Q: What does ML-HSE06 with spin–orbit coupling give for the interface of In0.25Ga0.75As0.75Sb0.25 with In0.375Al0.625P, strained to GaAs (001) (remark: this method failed a lab check)?
A: The valence band offset (In0.25Ga0.75As0.75Sb0.25 relative to In0.375Al0.625P) is 1.29 eV.

Q: What does ML-HSE06 with spin–orbit coupling give for the interface of In0.625Al0.375P with In0.125Al0.625Ga0.25As0.5Sb0.5, strained to AlAs0.875Sb0.125 (001) (remark: this method failed a lab check)?
A: The valence band offset (In0.625Al0.375P relative to In0.125Al0.625Ga0.25As0.5Sb0.5) is -0.99 eV.

Q: What does ML-HSE06 with spin–orbit coupling give for Zn0.5Cd0.5Se/AlAs0.0625Sb0.9375 on InP(001) (remark: this method failed a lab check)?
A: The valence band offset (Zn0.5Cd0.5Se relative to AlAs0.0625Sb0.9375) is -1.38 eV.

Q: What does ML-HSE06 with spin–orbit coupling give for the interface of GaAs0.0625Sb0.9375 with In0.125Ga0.875Sb, strained to In0.125Al0.875As (110) (remark: this method failed a lab check)?
A: The valence band offset (GaAs0.0625Sb0.9375 relative to In0.125Ga0.875Sb) is -0.11 eV.

Task: estimate the ML-HSE06 with spin–orbit coupling result for the interface of MgTe with AlAs, strained to CdTe (001) (remark: this method failed a lab check).
Answer: valence band offset (MgTe relative to AlAs) -0.92 eV

Task: estimate the ML-HSE06 with spin–orbit coupling result for GaAs0.5P0.5/In0.4375Al0.25Ga0.3125P on GaAs0.875P0.125(001) (remark: this method failed a lab check).
Answer: valence band offset (GaAs0.5P0.5 relative to In0.4375Al0.25Ga0.3125P) 0.44 eV

Task: estimate the ML-HSE06 with spin–orbit coupling result for the interface of In0.625Ga0.375As with In0.375Al0.375Ga0.25As, strained to GaAs (001) (remark: this method failed a lab check).
Answer: valence band offset (In0.625Ga0.375As relative to In0.375Al0.375Ga0.25As) 0.28 eV

Task: estimate the ML-HSE06 with spin–orbit coupling result for the interface of Si0.5Ge0.5 with Si0.3125Ge0.6875, strained to Ge (001) (remark: this method failed a lab check).
Answer: valence band offset (Si0.5Ge0.5 relative to Si0.3125Ge0.6875) -0.10 eV

Q: What does ML-HSE06 with spin–orbit coupling give for the interface of In0.4375Al0.3125Ga0.25Sb with In0.125Al0.3125Ga0.5625As0.6875P0.3125, strained to AlAs0.625P0.375 (001) (remark: this method failed a lab check)?
A: The valence band offset (In0.4375Al0.3125Ga0.25Sb relative to In0.125Al0.3125Ga0.5625As0.6875P0.3125) is 1.46 eV.

Task: estimate the ML-HSE06 with spin–orbit coupling result for the interface of In0.25Al0.5625Ga0.1875As with CdS0.4375Se0.5625, strained to InP (001) (remark: this method failed a lab check).
Answer: valence band offset (In0.25Al0.5625Ga0.1875As relative to CdS0.4375Se0.5625) 0.79 eV

Q: What does ML-HSE06 with spin–orbit coupling give for In0.375Ga0.625As/In0.3125Al0.6875As0.5P0.5 on InP(001) (remark: this method failed a lab check)?
A: The valence band offset (In0.375Ga0.625As relative to In0.3125Al0.6875As0.5P0.5) is 0.45 eV.

Q: What does ML-HSE06 with spin–orbit coupling give for In0.1875Al0.8125P/Al0.5Ga0.5P on AlP(001) (remark: this method failed a lab check)?
A: The valence band offset (In0.1875Al0.8125P relative to Al0.5Ga0.5P) is -0.10 eV.

Task: estimate the ML-HSE06 with spin–orbit coupling result for the interface of In0.5Ga0.5As with In0.1875Al0.8125As, strained to GaAs0.5P0.5 (001) (remark: this method failed a lab check).
Answer: valence band offset (In0.5Ga0.5As relative to In0.1875Al0.8125As) 0.56 eV

Q: What does ML-HSE06 with spin–orbit coupling give for the interface of Al0.5625Ga0.4375N with In0.1875Al0.6875Ga0.125N, strained to Al0.4375Ga0.5625N (0001) (remark: this method failed a lab check)?
A: The valence band offset (Al0.5625Ga0.4375N relative to In0.1875Al0.6875Ga0.125N) is -0.18 eV.

Q: What does ML-HSE06 with spin–orbit coupling give for the interface of Al0.125Ga0.875As with MgSe, strained to InAs0.9375Sb0.0625 (110) (remark: this method failed a lab check)?
A: The valence band offset (Al0.125Ga0.875As relative to MgSe) is 1.91 eV.

Q: What does ML-HSE06 with spin–orbit coupling give for the interface of In0.5Ga0.5P with Si0.90625Sn0.09375, strained to GaAs (001) (remark: this method failed a lab check)?
A: The valence band offset (In0.5Ga0.5P relative to Si0.90625Sn0.09375) is -0.45 eV.

Task: estimate the ML-HSE06 with spin–orbit coupling result for the interface of In0.375Ga0.625As0.8125Sb0.1875 with In0.125Ga0.875Sb, strained to InAs0.5625P0.4375 (110) (remark: this method failed a lab check).
Answer: valence band offset (In0.375Ga0.625As0.8125Sb0.1875 relative to In0.125Ga0.875Sb) -0.55 eV

Q: What does ML-HSE06 with spin–orbit coupling give for In0.1875Ga0.8125As0.875P0.125/AlAs on ZnSe(001) (remark: this method failed a lab check)?
A: The valence band offset (In0.1875Ga0.8125As0.875P0.125 relative to AlAs) is 0.59 eV.

Q: What does ML-HSE06 with spin–orbit coupling give for the interface of In0.25Al0.75As with Hg0.375Mg0.625Se, strained to InP (110) (remark: this method failed a lab check)?
A: The valence band offset (In0.25Al0.75As relative to Hg0.375Mg0.625Se) is 0.69 eV.

Task: estimate the ML-HSE06 with spin–orbit coupling result for the interface of In0.625Ga0.375As with Al0.3125Ga0.6875As0.4375Sb0.5625, strained to Al0.625Ga0.375As0.4375Sb0.5625 (001) (remark: this method failed a lab check).
Answer: valence band offset (In0.625Ga0.375As relative to Al0.3125Ga0.6875As0.4375Sb0.5625) -0.26 eV

Q: What does ML-HSE06 with spin–orbit coupling give for Al0.5In0.5Sb/Al0.375Ga0.625As0.875P0.125 on GaAs(001) (remark: this method failed a lab check)?
A: The valence band offset (Al0.5In0.5Sb relative to Al0.375Ga0.625As0.875P0.125) is 1.33 eV.

Task: estimate the ML-HSE06 with spin–orbit coupling result for the interface of In0.5Al0.1875Ga0.3125As with Zn0.125Mg0.875Se, strained to In0.75Al0.25As (001) (remark: this method failed a lab check).
Answer: valence band offset (In0.5Al0.1875Ga0.3125As relative to Zn0.125Mg0.875Se) 1.59 eV

Q: What does ML-HSE06 with spin–orbit coupling give for the interface of In0.1875Ga0.8125P with AlAs0.25P0.75, strained to GaAs (001) (remark: this method failed a lab check)?
A: The valence band offset (In0.1875Ga0.8125P relative to AlAs0.25P0.75) is 0.44 eV.

Task: estimate the ML-HSE06 with spin–orbit coupling result for the interface of Al0.1875Ga0.8125N with In0.0625Al0.9375N, strained to Mg0.0625Zn0.9375O (0001) (remark: this method failed a lab check).
Answer: valence band offset (Al0.1875Ga0.8125N relative to In0.0625Al0.9375N) 0.37 eV

Task: estimate the ML-HSE06 with spin–orbit coupling result for GaSb/MgS0.4375Te0.5625 on InP(001) (remark: this method failed a lab check).
Answer: valence band offset (GaSb relative to MgS0.4375Te0.5625) 1.72 eV

Task: estimate the ML-HSE06 with spin–orbit coupling result for the interface of Al0.875Ga0.125Sb with In0.1875Al0.8125As0.25Sb0.75, strained to GaSb (001) (remark: this method failed a lab check).
Answer: valence band offset (Al0.875Ga0.125Sb relative to In0.1875Al0.8125As0.25Sb0.75) 0.10 eV

Task: estimate the ML-HSE06 with spin–orbit coupling result for the interface of In0.6875Ga0.3125As with AlAs0.25Sb0.75, strained to GaSb (110) (remark: this method failed a lab check).
Answer: valence band offset (In0.6875Ga0.3125As relative to AlAs0.25Sb0.75) -0.03 eV

Task: estimate the ML-HSE06 with spin–orbit coupling result for the interface of HgTe with In0.3125Ga0.6875As0.3125Sb0.6875, strained to InP (001) (remark: this method failed a lab check).
Answer: valence band offset (HgTe relative to In0.3125Ga0.6875As0.3125Sb0.6875) 0.09 eV

Task: estimate the ML-HSE06 with spin–orbit coupling result for the interface of ZnTe with In0.125Al0.875As0.125Sb0.875, strained to ZnTe (001) (remark: this method failed a lab check).
Answer: valence band offset (ZnTe relative to In0.125Al0.875As0.125Sb0.875) -0.40 eV

Task: estimate the ML-HSE06 with spin–orbit coupling result for Al0.625Ga0.375P/AlAs on GaP(001) (remark: this method failed a lab check).
Answer: valence band offset (Al0.625Ga0.375P relative to AlAs) -0.49 eV

Q: What does ML-HSE06 with spin–orbit coupling give for In0.6875Al0.125Ga0.1875P/In0.75Ga0.25As0.0625P0.9375 on In0.25Al0.75As(001) (remark: this method failed a lab check)?
A: The valence band offset (In0.6875Al0.125Ga0.1875P relative to In0.75Ga0.25As0.0625P0.9375) is -0.10 eV.

Q: What does ML-HSE06 with spin–orbit coupling give for the interface of MgS0.3125Se0.6875 with In0.75Al0.25As0.9375P0.0625, strained to In0.5625Ga0.4375P (001) (remark: this method failed a lab check)?
A: The valence band offset (MgS0.3125Se0.6875 relative to In0.75Al0.25As0.9375P0.0625) is -1.96 eV.